Machine-learned estimates follow: all values approximate what the named method would give, and none is a calculation or measurement. Some random noise has been added.

Note that the ML-r2SCAN interface segregation energy (referenced to the dopant inside the semiconductor, negative if the best interface site attracts it) for the N interstitial placed at the Er3Si5-on-Si(110) interface (remark: an idealized interface) is -2.69 eV.
ML-r2SCAN segregation energy per dopant atom for an extra Cl atom between lattice sites in the interfacial region of HfGe (FeB type)/Si(110) (remark: an idealized interface): about -1.81 eV.
At the ML-r2SCAN level, the segregation energy (dopant energy at the best interface site minus that inside the semiconductor) for one Sb atom in place of a host Si atom at the boundary between SiGe(001) and a film of Ti2Pd (relaxed from COD 1522585) (remark: an idealized interface) is -1.1 eV.
Note that the ML-r2SCAN segregation energy for the H interstitial located at the Si(110)/Re boundary (remark: an idealized interface) is -1.2 eV.
ML-r2SCAN predicts the dopant segregation energy for the ScSn2/Si(110) heterointerface hosting N at a site normally held by Si (remark: an idealized interface) to be -2.6 eV.
The dopant segregation energy that ML-r2SCAN assigns to substitutional Zn at the SiGe(110) face beneath a layer of Gd3Si5 (remark: an idealized interface) is -1.5 eV.
The bulk-to-interface segregation energy obtained with ML-r2SCAN for interstitial Pd in the interfacial region of amorphous Ta0.7La0.3O2.2/Si(001) (remark: an idealized interface; a learned potential made the glass) is -0.79 eV.
For NiGe on Si(111) with a single S atom replacing Si at the interface (remark: an idealized interface), we find the ML-r2SCAN solute segregation energy (energy with the dopant at its preferred interface site less that with it in the semiconductor) to be -1.5 eV.
The ML-r2SCAN number for the bulk-to-interface transfer energy (dopant energy at the best interface site minus that in the semiconductor) of Au3Zn (relaxed from COD 1510522) on Si(111) with an extra Cr atom between lattice sites at the interface (remark: an idealized interface) is -0.8 eV.
